All results below come from a machine-learned surrogate that estimates what the named method would give; none is a calculation or measurement. Some random noise has been added.

For reference, the ML-predicted HSE06 pair binding energy (energy of the isolated neutral defects minus that of the neutral pair) for Ni on the Cu sublattice directly beside interstitial Li in Cu2O is 1.0 eV.
Within ML-predicted r2SCAN+rVV10, the work of separation after relaxation for an interface holding Cr at 0.39 monolayer coverage between Cu(111) and La2SiO5(100) (X1 oxyorthosilicate structure) (remark: this method failed a lab check: a work of adhesion's change between two substrates) comes to about 1.57 J/m².
[ML-predicted HSE06] The incremental binding energy (separate cluster and interstitial minus the combined complex, all neutral) for the defect in Ge made by adding Li at an interstitial site to the SnV complex is 1.2 eV.
The neutral complex binding energy for one Ba atom in place of a host Si atom and Be on the Si sublattice on neighbouring sites in silicon, according to ML-predicted HSE06, is 2.1 eV.
Our ML-predicted r2SCAN estimate of the interfacial work of separation (both surfaces relaxed, impurity retained by the one that binds it more strongly) for the Bi(0001)/ZnO(10-10) (wurtzite structure) stack with F at 0.86 monolayer coverage between the layers (remark: not checked against measurements) is 0.6 J/m².
Based on ML-predicted r2SCAN, the segregation energy (minimum dopant energy over interface sites minus its energy within the semiconductor) for one Ni atom in an interstitial position at the interface of amorphous Ga2O3 on Si(001) (remark: an idealized interface; a learned potential made the glass) is estimated at -0.4 eV.
The table lists the ML-predicted HSE06 incremental interstitial binding energy for a single F interstitial held at a cluster of one Be substituted next to a vacancy in germanium (remark: all defects neutral) as about 2.4 eV.
If you need the interstitial trapping energy for the defect in silicon made by adding the Sc interstitial to a vacancy decorated with two Bi on adjacent substitutional sites (remark: all defects neutral), ML-predicted HSE06 gives 2.2 eV.
For the interfacial segregation energy (energy at the preferred interface site, taking the semiconductor interior as zero) for an extra Al atom between lattice sites placed at the Sc-on-SiGe(110) interface (remark: an idealized interface), the ML-predicted r2SCAN value is -3.07 eV.
Applied to a single Se atom replacing Si placed at the NbC (rock salt)-on-Si(001) interface (remark: an idealized interface), ML-predicted r2SCAN gives the best-site segregation energy as -2.1 eV.
For Ti on the Zr sublattice immediately neighbouring a single Na atom replacing Zr in monoclinic ZrO2, the neutral-pair binding energy expected from ML-predicted HSE06 is 0.45 eV.
Note that the ML-predicted HSE06 pairwise binding energy for the Au adatom directly beside a single Te atom replacing S in monolayer WS2 (remark: all defects neutral) is 0.28 eV.
The value we adopt for the ML-predicted HSE06 binding energy (cost of moving the two defects far apart, all species neutral) of the defect formed when the Te monovacancy captures the Hf_i defect in zinc-blende ZnTe is 1.8 eV.
Here the segregation energy (dopant energy at the best interface site minus that inside the semiconductor) for a single B atom replacing Ge in the interfacial region of LaSi (FeB type)/Ge(001) (remark: an idealized interface) is given by ML-predicted r2SCAN as -0.12 eV.
For the defect formed when the V_O defect captures an extra Ta atom between lattice sites in SrTiO3 (I4/mcm), the binding energy (energy released when two neutral defects form a neutral pair) at the ML-predicted HSE06 level of theory is 0.9 eV.
The ML-predicted HSE06 result for the binding energy (neutral pair relative to its separate neutral parts, positive if bound) of substitutional Sr on the Zn site next to a single Zn interstitial in wurtzite ZnO is about 0.6 eV.
